| Formula | Symmetry | Theory | Remark | Estimated band gap [eV] |
|---|---|---|---|---|
| LaNd3S2O12 | Pnnm | ML-HSE | 4f levels left out | 6.23 |
| Cs2SrAg2P2 | P-1 | ML-HSE | - | 1.66 |
| Al₁₂Hf₃₅N₂₅ (aluminum hafnium nitride) | Amm2 | ML-HSE | - | 0.00 |
| NbVSe₅ (niobium vanadium selenide) | P1̄ | ML-HSE | - | 0.12 |
| Co₂Fe₃MnO₈Zn₂ | P4/nmm | ML-HSE | - | 1.84 |
| CaMnO₁₂Sn₂V₂ | P1̄ | ML-HSE | - | 3.29 |
| Sr₇Cr₂₄ZrO₃₂ (strontium chromium zirconium oxide) | Im3̄ | ML-HSE | - | 0.98 |
| Bi₆CaP₂S₂₀Sb₂ | P1̄ | ML-HSE | - | 2.27 |